In place of calculations or measurements, all entries below give a machine-learned model's estimate of what the named method would yield. Some random noise has been added.

Using ML-predicted r2SCAN+rVV10, we find that the separation energy per unit area (after relaxation, impurity kept on the side that minimizes the energy) for In(101) deposited over Mn at 0.19 monolayer coverage on rock salt-type TiN(110) (remark: this method has passed no lab check, and failed one on pairs that react) is 2.3 J/m2.
In ML-predicted HSE06, the defect binding energy (pair and separate parts all uncharged, positive means bound) associated with Zn at an interstitial site and the Ni_Ge substitutional defect on neighbouring sites in SiGe, ordered as zinc blende (the real alloy is random) is 2.0 eV.
Turning to a layer of Rh(001) on a substrate of spinel-type ZnGa2O4(001) with 2.9e14 F atoms per square centimetre sandwiched between them (remark: not checked against measurements), the ML-predicted r2SCAN relaxed work of adhesion amounts to 0.71 J/m².
Applied to the nearest-neighbour pair of F at an interstitial site and the As_N substitutional defect in bulk hexagonal BN, ML-predicted HSE06 gives the binding energy (separated minus paired, all defects neutral) as 1.4 eV.
